La3RuPd2 in P4/mmm / ML-r2SCAN / calculated density: 8.44 g cm⁻³